A fitted model's guesses (not calculations):

Calculations on amorphous Zn18As16Te30Se36 with ML-r2SCAN+rVV10 (remark: a learned potential made the glass) yield a formation energy per atom of -0.16 eV/atom.

Calculations on amorphous Fe50Mo27Mn23 with ML-DFT (r2SCAN) (remark: a learned potential made the glass) yield a formation energy per atom of 0.28 eV/atom.

With ML-r2SCAN+rVV10, we obtain for amorphous Si95H5 (at.%, mass density 2.200 g cm⁻³) (remark: a learned potential made the glass) a formation energy per atom of 0.27 eV/atom.

Calculations on amorphous Si55In45 oxide with ML-r2SCAN+rVV10 (remark: a learned potential made the glass) yield a formation energy per atom of -2.45 eV/atom.

Calculations on amorphous (In2O3)0.457(SnO2)0.378(Al2O3)0.118(ZnO)0.047 with ML-r2SCAN+rVV10 (remark: a learned potential made the glass) yield a formation energy per atom of -1.97 eV/atom.

With ML-r2SCAN+rVV10, we obtain for amorphous (HfO2)0.907(Ta2O5)0.093 (remark: a learned potential made the glass) a formation energy per atom of -3.61 eV/atom.

Calculations on amorphous Zr52Sb41S7 with ML-r2SCAN+rVV10 (remark: a learned potential made the glass) yield a formation energy per atom of -0.69 eV/atom.

With ML-r2SCAN+rVV10, we obtain for amorphous Co44S26Se30 (remark: a learned potential made the glass) a formation energy per atom of -0.26 eV/atom.

Calculations on amorphous Ge67Al18Si15 oxynitride with 30% N with ML-r2SCAN+rVV10 (remark: a learned potential made the glass) yield a formation energy per atom of -1.64 eV/atom.

With ML-r2SCAN+rVV10, we obtain for amorphous Cu58Al20Zr17Ti5 oxide (remark: a learned potential made the glass) a formation energy per atom of -2.32 eV/atom.

Calculations on amorphous Sn31In18As51 with ML-r2SCAN+rVV10 (remark: a learned potential made the glass) yield a formation energy per atom of -0.11 eV/atom.

Calculations on amorphous Ti84Sr16 oxide with ML-r2SCAN+rVV10 (remark: a learned potential made the glass) yield a formation energy per atom of -3.36 eV/atom.

With ML-r2SCAN+rVV10, we obtain for amorphous Si77Al21B2 oxynitride with 70% N (remark: a learned potential made the glass) a formation energy per atom of -1.62 eV/atom.

Calculations on amorphous (La2O3)0.449(ZrO2)0.551 with ML-r2SCAN+rVV10 (remark: a learned potential made the glass) yield a formation energy per atom of -3.72 eV/atom.

Calculations on amorphous Fe66Si24B10 with ML-DFT (r2SCAN) (remark: a learned potential made the glass) yield a formation energy per atom of -0.07 eV/atom.

With ML-r2SCAN+rVV10, we obtain for amorphous Ta33Si16H51 (mass density 1.998 g cm⁻³) (remark: a learned potential made the glass) a formation energy per atom of -0.07 eV/atom.

Calculations on amorphous (SiO2)0.478(HfO2)0.411(In2O3)0.111 with ML-r2SCAN+rVV10 (remark: a learned potential made the glass) yield a formation energy per atom of -3.00 eV/atom.

With ML-r2SCAN+rVV10, we obtain for amorphous (Al2O3)0.492(HfO2)0.413(Nb2O5)0.095 (remark: a learned potential made the glass) a formation energy per atom of -3.31 eV/atom.

Calculations on melt-quenched amorphous Bi0.6Nb0.25Ti0.08Zr0.07Ox with ML-r2SCAN+rVV10 (remark: a learned potential made the glass) yield a formation energy per atom of -2.15 eV/atom.

With ML-DFT (r2SCAN), we obtain for amorphous Co53Hf15B32 (remark: a learned potential made the glass) a formation energy per atom of -0.20 eV/atom.

Calculations on amorphous (Ta2O5)0.418(GeO2)0.426(ZrO2)0.156 with ML-r2SCAN+rVV10 (remark: a learned potential made the glass) yield a formation energy per atom of -2.72 eV/atom.

With ML-r2SCAN+rVV10, we obtain for amorphous Ir17Zr8C30H45 (mass density 1.889 g cm⁻³) (remark: a learned potential made the glass) a formation energy per atom of -0.08 eV/atom.

Calculations on amorphous Sr77La17Ba6 oxide with ML-r2SCAN+rVV10 (remark: a learned potential made the glass) yield a formation energy per atom of -2.99 eV/atom.

With ML-r2SCAN+rVV10, we obtain for amorphous La61S23Te16 (remark: a learned potential made the glass) a formation energy per atom of -1.40 eV/atom.

Calculations on amorphous (HfO2)0.686(Y2O3)0.143(ZrO2)0.171 with ML-r2SCAN+rVV10 (remark: a learned potential made the glass) yield a formation energy per atom of -3.77 eV/atom.

With ML-r2SCAN+rVV10, we obtain for amorphous Al34Zn28C22H16 at 2.798 g/cm³ (remark: a learned potential made the glass) a formation energy per atom of 0.04 eV/atom.

With ML-r2SCAN+rVV10, we obtain for amorphous (Ta2O5)0.435(TiO2)0.387(Nb2O5)0.177 (remark: a learned potential made the glass) a formation energy per atom of -3.04 eV/atom.

Calculations on amorphous (Ta2O5)0.637(La2O3)0.324(HfO2)0.039 with ML-r2SCAN+rVV10 (remark: a learned potential made the glass) yield a formation energy per atom of -3.32 eV/atom.

With ML-r2SCAN+rVV10, we obtain for amorphous Mo62Si25Ga10Hf3 oxide (remark: a learned potential made the glass) a formation energy per atom of -2.43 eV/atom.

With ML-r2SCAN+rVV10, we obtain for amorphous (ZnO)0.701(Al2O3)0.214(In2O3)0.084 (remark: a learned potential made the glass) a formation energy per atom of -2.18 eV/atom.

With ML-r2SCAN+rVV10, we obtain for amorphous Ge5Te73Se22 (remark: a learned potential made the glass) a formation energy per atom of 0.09 eV/atom.

With ML-r2SCAN+rVV10, we obtain for amorphous Bi51Al49 oxide (remark: a learned potential made the glass) a formation energy per atom of -2.24 eV/atom.